A fitted model's guesses for known or invented materials

Calculations on orthorhombic Y₅Ta₁₅Mn₁₆FeCo₃ in Pmm2, orthorhombic with ML-r2SCAN yield a −Re(ε)/Im(ε) at a wavelength of 633 nm of 0.00.